Rough figures, taken from calculations and perturbed at random

approximate HSE06 gives Mo(i)(+2) in GaAs [F-43m] (zinc-blende, unpaired electrons: 2) (remark: If the spin changes on the way, to 4 unpaired electrons, the barrier in r2SCAN could be as low as 1.17 eV; If the spin changes on the way, to 4 unpaired electrons, the barrier in HSE06 could be as low as 1.20 eV) a rate-limiting migration barrier (in all three dimensions) of 1.56 eV.